{"compound": "Ni5Nb4Si", "space_group": "#123", "method": "ML-r2SCAN", "mean vibrational frequency [cm⁻¹]": 196}
{"compound": "Fr2ZrS2O", "space_group": "#12", "method": "ML-r2SCAN", "mean vibrational frequency [cm⁻¹]": 176}
{"compound": "Ag2GeTeS2", "space_group": "#36", "method": "ML-r2SCAN", "mean vibrational frequency [cm⁻¹]": 151}
{"compound": "GeSe", "space_group": "#19", "method": "ML-r²SCAN+rVV10", "mean vibrational frequency [cm⁻¹]": 137}
{"compound": "CaMnTeO6", "space_group": "#149", "method": "ML-r²SCAN+U", "mean vibrational frequency [cm⁻¹]": 408}
{"compound": "Mn5Pd6", "space_group": "C2/m", "method": "ML-r2SCAN", "mean vibrational frequency [cm⁻¹]": 153}
{"compound": "ordered Ba0.5Sr0.5CaGe", "space_group": "#62", "method": "ML-r2SCAN", "mean vibrational frequency [cm⁻¹]": 117}
{"compound": "LiSmSe2", "space_group": "R-3m", "method": "ML-r2SCAN", "mean vibrational frequency [cm⁻¹]": 137}
{"compound": "ScPtAsO6", "space_group": "#4", "method": "ML-r2SCAN", "mean vibrational frequency [cm⁻¹]": 417}
{"compound": "Sr6CaRu2O12", "space_group": "#12", "method": "ML-r2SCAN", "mean vibrational frequency [cm⁻¹]": 293}
{"compound": "SnCr2O8", "space_group": "Pmn21", "method": "ML-r2SCAN", "mean vibrational frequency [cm⁻¹]": 420}
{"compound": "Ca2SeBr2", "space_group": "#166", "method": "ML-r²SCAN+rVV10", "mean vibrational frequency [cm⁻¹]": 140}
{"compound": "LaRh2", "space_group": "Imma", "method": "ML-r2SCAN", "mean vibrational frequency [cm⁻¹]": 114}
{"compound": "Sc3SiNi", "space_group": "#221", "method": "ML-r2SCAN", "mean vibrational frequency [cm⁻¹]": 184}
{"compound": "Sc4TiSe5", "space_group": "#107", "method": "ML-r2SCAN", "mean vibrational frequency [cm⁻¹]": 166}
{"compound": "Ba3CrSi2O9", "space_group": "#12", "method": "ML-r²SCAN+U", "mean vibrational frequency [cm⁻¹]": 382}